# Approximate values from a learned model for real and hypothetical materials (not calculations)

ML-r2SCAN+rVV10 gives (Ta2O5)0.681(TiO2)0.319 glass (remark: a learned potential made the glass) a formation energy of -3.08 eV per atom.

ML-r2SCAN+rVV10 with HSE06 band edges predicts that the CuTe(001)/MgS(100) interface (remark: this method failed a lab check) has an electron barrier height of 2.69 eV.

ML-r2SCAN with HSE06 band edges predicts that gallium substituting for aluminum in lanthanum aluminum oxide (La3AlO6) in Cmc21 (optimal growth conditions for forming the defect) (remark: further charges may be stable) has an energy of defect formation with the Fermi level at the gap centre of -0.11 eV.

ML-r2SCAN+rVV10 with HSE06 band edges gives Te vacancy in RuTe7S4O28 in P1 (remark: further charges may be stable) a (0/-1) defect level above the top of the valence band of 0.75 eV.

ML-r2SCAN predicts that the amorphous SiO2/HfO2 interface modified by an oxide layer of 75 at.% Na and 25 at.% Tb on a cation basis (remark: a learned potential made the glass; this method failed a lab check; the HfO2 is largely crystalline) has a ΔVT of -1.353 V.

ML-r2SCAN gives the Mg-Zr-Ag compound Mg2Zr3Ag2 in Cmmm a Drude plasma energy ħΩ_p of 3.62 eV.

ML-r2SCAN predicts that amorphous Zr61Nb25Ba14 oxide (remark: a learned potential made the glass) has a static dielectric constant of 21.3.

ML-r2SCAN+rVV10 with HSE06 band edges predicts that F-43m GaSb(100) on Cmc21 Si2N2O(100) has a valence-band edge of GaSb above that of Si2N2O of 2.69 eV.

ML-r2SCAN with hybrid band edges predicts that AlTmO3/InAs (remark: a learned potential made the glass; this method failed a lab check; 4f levels left out) has an electron barrier height of 3.49 eV.

ML-r2SCAN+rVV10, quasi-harmonic to first order predicts that potassium ruthenium antimonide (KRu2Sb2) in I4/mmm has a mean linear thermal expansion coefficient at 300 K from r2SCAN of 13.4 ppm/°C.

ML-HSE06 gives Sb4TeSe5 in Cm a predicted E_gap of 0.60 eV.

ML-r2SCAN+rVV10 predicts that (Al2O3)0.353(Ga2O3)0.277(SiO2)0.319(Sc2O3)0.05 glass (remark: a learned potential made the glass) has a formation energy of -2.78 eV per atom.